# Approximate values from a learned model for real and hypothetical materials

When a substitutional Tb impurity at the Mg site (TbMg) in alpha-anhydrous magnesium sulfate is calculated with ML-DD-RSH-CAM (remark: further charges may be stable; 4f levels left out), the acceptor level (0/-1) above E_v is 7.48 eV. We ran ML-DFT-r2SCAN on a-SiO2/(Gd,Pm)O_x/a-HfO2 (Gd:Pm = 50:50 in the interlayer) (remark: a learned potential made the glass; this method failed a lab check; the HfO2 is largely crystalline) and found that its Vth change is -0.508 V. When orthorhombic Pr3GaO6 (110) (space group No. 36) is calculated with ML-DFT-r2SCAN (remark: 4f levels left out), the E_vac − E_VBM is 5.09 eV. We ran ML-r²SCAN+rVV10 on non-crystalline As44Te16Se40 (remark: a learned potential made the glass) and found that its tensile modulus is 16.5 GPa. When PdSiS3 (space group Cmmm) is calculated with ML-GW (G0W0 from HSE06), the estimated band gap E_g is 2.60 eV. We ran ML-DFT-r2SCAN on triclinic Tm4Lu4Zr2Mo4O21 (space group No. 2) and found that its shear modulus is 83 GPa. We ran ML-DFT-r2SCAN on cubic ScRu (110) (space group No. 221) and found that its work function is 4.12 eV. We ran ML-DFT-r2SCAN on monoclinic Bi2Cu4O5 (space group No. 5) and found that its electron effective mass is 0.81 m_e. When cubic PbSr6O8 (110) (space group No. 200) is calculated with ML-DFT-r2SCAN, the surface energy is 0.90 J/m². When orthorhombic Sc9NbBO15 (space group No. 55) is calculated with ML-DFT-r2SCAN, the bulk modulus is 178 GPa. When rhombohedral BaCu4P10 (11-26) (space group No. 160) is calculated with ML-DFT-r2SCAN, the surface energy is 0.71 J/m². We ran ML-r²SCAN+U on Mg6NiCoO8 (space group P4/mmm) (remark: without LO-TO splitting) and found that its highest-frequency Γ mode without LO–TO splitting is 607 cm^-1. We ran ML-DFT-r2SCAN on monoclinic Ni3Sn4 (20-5) (space group No. 12) and found that its work function is 4.41 eV. When non-crystalline Ge23Si11Sb47Se19 is calculated with an ML model of a learned potential, the ρ is 5.13 g/cc. We ran ML-r²SCAN+rVV10 on orthorhombic Zn2AuSbO6 (space group No. 16) (temperature: 300 K) and found that its isotopically pure κ_ph is 6.4 W/m-K. When Y7Ni4ScF32 (space group Cm) is calculated with ML-DFT-HSE06, the estimated band gap E_g is 6.41 eV. When a Ga-on-Mg antisite defect (GaMg) in trigonal MgGa2C2 (space group No. 164) is calculated with ML-r²SCAN with HSE06 band edges (remark: further charges may be stable), the donor level (+1/0) above E_v is 1.63 eV. We ran ML-r²SCAN+rVV10 on amorphous Si54Ti46 oxynitride with 37% N (remark: a learned potential made the glass) and found that its ρ is 3.27 g/cc. We ran ML-r²SCAN with HSE06's shift on non-crystalline Si0.96Ca0.04O0.747N0.809 (remark: a learned potential made the glass; this method failed a lab check) and found that its estimated Tauc band gap is 5.07 eV. We ran ML-DFT-r2SCAN on V2ZnCr4Pd3WN (space group P42/mmc) and found that its shear modulus is 93 GPa. When a substitutional vanadium impurity at the O site in hexagonal Pr3TaO4Cl6 (space group No. 176) is calculated with ML-DFT-HSE06 (remark: further charges may be stable; 4f levels left out), the donor level (+1/0) above E_v is 3.35 eV. When orthorhombic Hf2VNiMoP4 (space group No. 38) is calculated with ML-DFT-r2SCAN, the estimated band gap E_g is 0.00 eV. We ran ML-DFT-r2SCAN on a-Fe59Ta16Co12P13 (remark: a learned potential made the glass; the modulus is about 15% above a fully relaxed glass's) and found that its tensile modulus is 157 GPa. We ran ML-r²SCAN with HSE06's shift on non-crystalline (HfO2)0.6(ZrO2)0.24(TiO2)0.16 (remark: a learned potential made the glass; this method failed a lab check) and found that its estimated Tauc band gap is 4.39 eV. When triclinic Ag16PbMg7Sn8Se32 (010) (space group No. 1) is calculated with ML-DFT-r2SCAN, the surface energy is 0.33 J/m². When the interface of BaTiO3 with PbTiO3 on Sr0.5Ca0.5HfO3(001) is calculated with an ML model of a dielectric-dependent hybrid + spin-orbit coupling (remark: this method failed a lab check), the valence-band edge of BaTiO3 above that of PbTiO3 is -0.82 eV. When hexagonal Al5N4 (11-20) (space group No. 186) is calculated with ML-DFT-r2SCAN, the work function is 3.41 eV. We ran ML-DFT-r2SCAN on monoclinic Mg17Zn6Rh6 (010) (space group No. 14) and found that its work function is 3.72 eV. We ran an ML model of a dielectric-dependent hybrid + spin-orbit coupling on the interface of NaTa0.25Sb0.75O3 with LaAl0.5Sc0.5O3 on SrTiO3(001) (remark: this method failed a lab check) and found that its valence-band edge of NaTa0.25Sb0.75O3 above that of LaAl0.5Sc0.5O3 is -0.66 eV. When the interface of Sr0.5Pb0.5SnO3 with PbHf0.5Ti0.5O3 on PbHfO3(001) is calculated with an ML model of a dielectric-dependent hybrid + spin-orbit coupling (remark: this method failed a lab check), the valence-band edge of Sr0.5Pb0.5SnO3 above that of PbHf0.5Ti0.5O3 is -0.44 eV. When a substitutional Mn impurity at the Ga site (MnGa) in triclinic Ga2Ag2Ge2TeS7 (space group No. 1) is calculated with ML-DFT-HSE06 (remark: further charges may be stable), the acceptor level (0/-1) above E_v is 0.52 eV. We ran ML-DFT-PBEsol on orthorhombic GeNb3Te6 (space group No. 62) and found that its electrical resistivity at 300 K is 156 μΩ·cm.